Formula  Symmetry  Theory  K0 [GPa]
rhombohedral CsAlCl3  R-3m  ML-DFT-LDA  16
V2Bi2SbCl14  P-1  ML-r2SCAN+U+rVV10  16
triclinic Ba7Cd8IrSe8S8  P1  ML-r2SCAN+rVV10  45
triclinic Na2FeO3  P-1  ML-r²SCAN  78